Source of all values: a machine-learned model estimating the named method's output, not calculations or measurements. Some random noise has been added.

For Cr(110) on VC(110) (rock salt structure) with 9.6 O atoms per square nanometre trapped beneath the film (remark: not checked against measurements), we find the ML-predicted r2SCAN relaxed work of adhesion to be 1.3 J/m².
With exchange and correlation described by ML-predicted r2SCAN+rVV10, the work of separation after relaxation for an interface holding 0.10 ML of Mn between TiN(001) and N-ended tungsten carbide-type TaN(10-12) (remark: this method has passed no lab check, and failed one on pairs that react) is 1.16 J/m2.
Density functional theory with ML-predicted r2SCAN+rVV10 puts the relaxed work of adhesion for Mg-ended MgB2(0001) (aluminium diboride structure) coated with AgMg(110), with Zr at a coverage of 0.92 ML at the boundary (remark: this method has passed no lab check, and failed one on pairs that react) at about 2.91 J/m².
According to ML-predicted r2SCAN, the work of separation (relaxed, with the impurity staying on whichever surface gives the lower energy) for an interface holding S at 6.7 atoms per nm² between Ce(001) and anti-CdI2-type Ta2C(01-11) (remark: not checked against measurements) equals 1.9 J/m².
Modelling Pb(001) bonded to RhSi(110) (FeSi structure) with an amount of Cl equivalent to 0.81 ML in between (remark: not checked against measurements) with ML-predicted r2SCAN, one finds that the relaxed work of separation (cost per unit area of detaching the film, with the impurity on the more favourable face) is 0.3 J/m2.
Our ML-predicted r2SCAN+rVV10 estimate of the relaxed separation work for the TiAl(101)/Pd-ended PdCoO2(0001) (delafossite structure) boundary decorated with 7.3 atoms of C per square nanometre (remark: this method has passed no lab check, and failed one on pairs that react) is 4.8 J/m².
As for a layer of Al3Sc(111) on a substrate of rhombohedral trifluoride-type AlF3(01-12) with 2.1 C atoms per square nanometre sandwiched between them (remark: this method failed a lab check: a work of adhesion's change between two substrates), the relaxed interfacial work of separation with ML-predicted r2SCAN+rVV10 comes out at 0.8 J/m².
The ML-predicted r2SCAN+rVV10 value of the relaxed separation work (lower of the values for leaving the impurity on the film or on the substrate) for an overlayer of RuAl(110) on MoB(112) (α-MoB structure) with C at 1/2 monolayer coverage at the buried interface (remark: this method has passed no lab check, and failed one on pairs that react) is about 4.5 J/m².
Modelling Ba(110) on B-ended aluminium diboride-type VB2(0001) with 10.0 H atoms per square nanometre where the two meet (remark: this method has passed no lab check, and failed one on pairs that react) with ML-predicted r2SCAN+rVV10, one finds that the interfacial work of separation is 1.99 J/m².
In this work, the film-substrate work of separation (including relaxation, with the impurity remaining on the surface where it is more stable) for the Cu3Au(111)/ZrO2(101) (tetragonal zirconia structure) junction incorporating 10.3 atoms/nm² of B (remark: not checked against measurements) at the ML-predicted r2SCAN level is 1.0 J/m².
The table lists the ML-predicted r2SCAN relaxed separation work (lower of the values for leaving the impurity on the film or on the substrate) for the Pt(111)/MgAl2O4(001) (spinel structure) interface after the addition of 6.9e14 atoms/cm² of C (remark: not checked against measurements) as about 0.2 J/m2.
According to ML-predicted r2SCAN+rVV10, the work of adhesion (energy per area to part the interface into relaxed surfaces, leaving the impurity where the energy is lower) for the Sn(100)-on-4H-type SiC(11-20) interface carrying a sheet density of 8.4e14 S atoms per cm² (remark: this method failed its lab check) equals 1.1 J/m2.
If you need the film-substrate work of separation (including relaxation, with the impurity remaining on the surface where it is more stable) for the Au(001)/rock salt-type VC(001) interface with 1.4e15 atoms/cm² of Mn (remark: not checked against measurements), ML-predicted r2SCAN gives 2.64 J/m².
Question: For the Ni(111)-on-Al2O3(100) (β-gallia structure) interface carrying 1.2e15 atoms/cm² of C (remark: not checked against measurements), what is the work of separation (relaxed, with the impurity staying on whichever surface gives the lower energy) in ML-predicted r2SCAN? Answer: 0.13 J/m2.
